Note: every value here is a machine-learned estimate of the named method's result; none was calculated or measured. Some random noise has been added.

ML-HSE06 | Nb at an interstitial site next to H on the O sublattice in HfO2 (Pca21) | binding energy (cost of moving the two defects far apart, all species neutral) | 2.5 eV
With ML-HSE06, the association energy (energy released on pairing, with all species neutral) for zircon, ZrSiO4 containing the Sc-on-Si substitution and the Re_Zr substitutional defect as nearest neighbours is 1.8 eV.
System: the 1NN complex of the N_O substitutional defect with a single vanadium atom replacing Ti in TiO2 (P42/mnm); functional: ML-HSE06; neutral complex binding energy: about 2.47 eV.
For the neutral binding energy (referenced to the two isolated neutral defects, positive if pairing is favoured) for bixbyite Sc2O3 with a single Li interstitial sitting right next to the H-on-O substitution, the ML-HSE06 value is about 2.3 eV.
Applied to a single Sc atom replacing Cu adjacent to C at a site normally held by O in cuprite Cu2O (remark: all defects neutral), ML-HSE06 gives the defect-defect binding energy as about 1.57 eV.
Next is a pair of adjacent defects in zircon, ZrSiO4 comprising the Cd_Si substitutional defect and a single O interstitial, where ML-HSE06 puts the neutral-state binding energy at 1.5 eV.
The short answer is that the ML-HSE06 pairwise binding energy for TiO2 (P42/mnm) with a single Br atom replacing O sitting right next to interstitial Pd (remark: all defects neutral) is about -0.1 eV.
In the case of the 1NN complex of S at a site normally held by Sb with the Sc_i defect in GaSb (F-43m) (remark: all defects neutral), the defect-defect binding energy from ML-HSE06 is about 0.3 eV.
Result for the 1NN complex of a single N atom replacing O with the Bi-on-O substitution in rutile GeO2, ML-HSE06 level, pair stabilization energy (energy saved by combining two neutral defects into a neutral complex): 1.7 eV.
Q: What is the ML-HSE06 binding energy (energy released when two neutral defects form a neutral pair) for monolayer WSe2 in which a single W vacancy has captured an extra W atom on the monolayer? A: 6.4 eV.
We report the ML-HSE06 binding energy (energy released when two neutral defects form a neutral pair) for a pair of adjacent defects in bulk 2H-WSe2 comprising interstitial Sc and substitutional Br on the Se site as 0.4 eV.
Note that the ML-HSE06 defect-defect binding energy for an extra W atom between lattice sites trapped at the W monovacancy in WS2 (P63/mmc) (remark: all defects neutral) is 6.9 eV.
ML-HSE06 | the nearest-neighbour pair of a vacant Mo site and a single Ta atom replacing Mo in monolayer MoSe2 | pairing energy (isolated neutral defects minus neutral pair, positive if bound) | about 0.62 eV
The complex binding energy (sum of the two neutral formation energies minus that of the neutral pair) that ML-HSE06 assigns to the 1NN complex of one Al atom in place of a host Si atom with the Ru interstitial in SiC (F-43m) is 3.1 eV.
